Learned estimates of DFT results for possibly hypothetical materials

Calculations on an amorphous SiO₂/HfO₂ gate stack with 75% Lu–25% Th oxide dipole layer with ML-DFT (r2SCAN) (remark: a learned potential made the glass; this method failed a lab check; the HfO2 is largely crystalline) yield a change in threshold voltage of -0.255 V.
Calculations on amorphous SiO2/HfO2 with an oxide layer of 50% Po and 50% Nd with ML-DFT (r2SCAN) (remark: a learned potential made the glass; this method failed a lab check; the HfO2 is largely crystalline) yield a change in threshold voltage of -0.779 V.
Calculations on the a-SiO₂/a-HfO₂ interface with GdO_x interlayer (Gd dose 10.9×10¹⁴ cm⁻²) with ML-DFT (r2SCAN) (remark: a learned potential made the glass; this method failed a lab check; the HfO2 is largely crystalline) yield a change in threshold voltage of -0.446 V.
With ML-DFT (r2SCAN), we obtain for amorphous SiO2/HfO2 with an oxide layer of 75% Ca and 25% Lu (remark: a learned potential made the glass; this method failed a lab check; the HfO2 is largely crystalline) a change in threshold voltage of -0.737 V.
Calculations on GaO_x-inserted amorphous SiO₂/HfO₂ with ML-DFT (r2SCAN) (remark: a learned potential made the glass; this method failed a lab check; the HfO2 is largely crystalline) yield a change in threshold voltage of 0.134 V.
Calculations on an amorphous SiO₂/HfO₂ gate stack with 75% Ca–25% C oxide dipole layer with ML-DFT (r2SCAN) (remark: a learned potential made the glass; this method failed a lab check; the HfO2 is largely crystalline) yield a change in threshold voltage of -0.805 V.
Calculations on amorphous SiO2/HfO2 with an oxide layer of 50% Ge and 50% B with ML-DFT (r2SCAN) (remark: a learned potential made the glass; this method failed a lab check; the HfO2 is largely crystalline) yield a change in threshold voltage of -0.143 V.
Calculations on amorphous SiO2/HfO2 with an oxide layer of 50% Ti and 50% Sc with ML-DFT (r2SCAN) (remark: a learned potential made the glass; this method failed a lab check; the HfO2 is largely crystalline) yield a change in threshold voltage of -0.069 V.